Crystal, Theory, Remark, Effective work function [eV]
Mo3Nb/amorphous HfO2 gate stack, ML-r²SCAN, a learned potential made the glass; this method failed a lab check, 3.8
V3Co/amorphous ZrO2 gate stack, ML-r²SCAN, a learned potential made the glass; this method failed a lab check, 4.0
crystalline NbWC2/amorphous HfO2 gate stack, ML-r²SCAN, a learned potential made the glass; this method failed a lab check, 4.2
Al3Pt/amorphous SiO2 gate stack, ML-r²SCAN, a learned potential made the glass; this method failed a lab check, 3.9
Ta3Cu on amorphous ZrO2 with 4.5 O/nm² between them, ML-r²SCAN, a learned potential made the glass; this method failed a lab check, 4.0
Cr3La on amorphous SiO2, ML-r²SCAN, a learned potential made the glass; this method failed a lab check, 3.2
AgCr/amorphous Al2O3 gate stack, ML-r²SCAN, a learned potential made the glass; this method failed a lab check, 4.0
TlRu/amorphous SiO2 gate stack, ML-r²SCAN, a learned potential made the glass; this method failed a lab check, 3.8